Rough figures, taken from calculations and perturbed at random.

Our approximate DFT-r2SCAN estimate of the lowest energy found relative to the nearest pair (charge +1, 4.57 Å apart) for a complex of a S-on-O substitution and an Al-on-Zn substitution in wurtzite ZnO (P6$_{3}$mc, #186) is -0.52 eV.
For a film of ZrSiO$_{4}$(100) [I4$_{1}$/amd] on Ba$_{2}$NF(0001) [R$\bar{3}$m], the valence offset (film less substrate) expected from approximate r²SCAN+rVV10 with HSE06 band edges is -5.14 eV.
Turning to a complex of a Mg-on-B substitution and a Be-on-B substitution in h-BN (P6$_{3}$/mmc, #194) (remark: Be_B–Mg_B(-1) has rearranged away from the named sites; Be_B–Mg_B(-2) has rearranged away from the named sites), the approximate PBE0 transition level above valence band (-1/-2) amounts to 2.9 eV.
Result for the Si$_{0.5}$Ge$_{0.5}$/Si(110) interface containing H interstitials (1.19 x 10^14 cm^-2) (remark: the alloy is an ordered stand-in), approximate DFT-r2SCAN level, segregation energy (from the interior of Si): about 0.06 eV.
The approximate HSE06 (VASP, unrelaxed) result for the segregation energy from the bulk of In for Ge in plane 1 (site 3, with 3 Ti, 1 Ge and 2 Si as neighbours) at a contact of amorphous Ti0.62(Si,Ge)0.38 on Si0.5Ge0.5, sample 3 is about -0.44 eV.
Approximate r²SCAN+rVV10 with HSE06 band edges puts the hole barrier from the lower sheet into the upper for a BiITe/WS$_{2}$ van der Waals heterostructure (remark: this method failed a lab check: barrier for holes) at -0.13 eV.
The approximate r²SCAN with HSE06 band edges number for the hole barrier of a Ni$_{2}$In$_{3}$ contact on InGaAs$_{2}$(001) (remark: this method failed its lab check) is 0.10 eV.
For reference, the approximate HSE06 + SOC shift of the electron barrier for S for Si in plane 4 (site 1, with 2 Ge and 2 Si as neighbours) at a contact of amorphous Ti0.50(Si,Ge)0.50 on Si0.5Ge0.5, wide sample 5 is about -0.47 eV.
Approximate HSE06 + SOC | silicon contacted by amorphous Mo$_{0.33}$Si$_{0.67}$ (sample 4) with Sb in place of Si at site 1 of plane 3 (4 neighboring Si atoms) | segregation energy from the bulk | -0.8 eV
The approximate DFT-r2SCAN data give the segregation energy (from the interior of In0.25Ga0.75N) for Ga- or In-site Sn at the In$_{0.25}$Ga$_{0.75}$N-on-GaN(0001) interface (2.85 x 10^14 cm^-2) as about -0.08 eV.
Within the approximate DFT-HSE06 approximation, the transition level below conduction band (+1/0) for a complex of an Y-on-Zr substitution and a F-on-O substitution in monoclinic ordered Hf$_{0.5}$Zr$_{0.5}$O$_{2}$ (Pc, #7, ordered alloy phase) takes the value 5.17 eV.
When the In$_{0.3125}$Ga$_{0.6875}$As$_{0.5}$Sb$_{0.5}$/InAlAs (In content 56.25%) interface (substrate: GaP$_{0.3125}$Sb$_{0.6875}$(001)) is treated with approximate HSE06 + SOC, the electron barrier from the first layer into the second is 0.30 eV.
If you need the lowest energy found relative to the nearest pair (charge -2, 4.03 Å apart) for a complex of a N-on-O substitution and a La-on-Zr substitution in monoclinic ordered Hf$_{0.5}$Zr$_{0.5}$O$_{2}$ (Pc, #7, ordered alloy phase), approximate DFT-r2SCAN gives about -0.15 eV.
